Estimates, from a fitted model

Columns: ML-estimated formation enthalpy [eV/atom]; ML-estimated elastic modulus [GPa]
FeNiO2 -1.4 170
tin chloride (SnCl3) -1.1 17.7
vanadium chloride (V2Cl) -0.73 90
RuSb3 -0.23 144
intermetallic Mo4Ni5 (P-3m1, No. 164) -0.08 279
BaO6 -0.8 27.6
ZnH6SeO7 -1.1 41.6
La4(GeS4)3 -1.6 63